Surrogate-model predictions

| Formula | Functional | Remark | Result |
|---|---|---|---|
| cubic TiN(100) on an orthorhombic ScGe2(010) substrate | surrogate r²SCAN+rVV10 | - | work of separation per unit area 1.49 J/m^2 |
| cubic SrHg(111) on a hexagonal NbSi2(0001) substrate | surrogate r²SCAN+rVV10 | - | work of separation per unit area 1.78 J/m^2 |
| P63/mmc Zn(0001) on Pm-3n Mo3Ga(110) | surrogate r²SCAN+rVV10 | - | work of separation per unit area 3.98 J/m^2 |
| hexagonal SrPd5(10-10) on an orthorhombic SrSn(010) substrate | surrogate r²SCAN+rVV10 | - | work of separation per unit area 2.27 J/m^2 |
| rhombohedral InF3(01-12) on a hexagonal GaN(10-10) substrate | surrogate r²SCAN+rVV10 | - | work of separation per unit area 1.27 J/m^2 |
| interface between AgMg(110) and bixbyite-type Y2O3(110) | surrogate r²SCAN+rVV10 | this method failed a lab check: a work of adhesion's change between two substrates | interface separation energy 1.41 J/m^2 |
| hexagonal YCu5(10-10) on a C40 NbGe2(10-11) substrate | surrogate r²SCAN+rVV10 | - | work of separation per unit area 2.63 J/m^2 |
| P63/mmc NiSb(0001) on Fm-3m VH2(111) | surrogate r²SCAN+rVV10 | - | work of separation per unit area 2.64 J/m^2 |